Values estimated by a neural network for real and hypothetical materials (not simulated directly):

Calculations on rhombohedral Na2NbO6Sb in R-3, #148 with ML-PBEsol yield an ε_s of 29.3.

Calculations on monoclinic AuLaMn2O12Te2 in C2/c, #15 with ML-r2SCAN+U (remark: without LO-TO splitting) yield a highest phonon wavenumber at q = 0 (without LO–TO splitting) of 750 cm^-1.

Calculations on a (10-1) slab of monoclinic CrLa3NbS7 in P21, #4 (from the bulk band edges) with ML-HSE06 yield an IP of 4.63 eV.

With ML-r2SCAN+rVV10 on a learned potential's paths, we obtain for boron vacancy hopping in cubic As7B8Sb in F-43m, #216 (ion charge: 2, path: the easiest) a migration energy of 3.19 eV.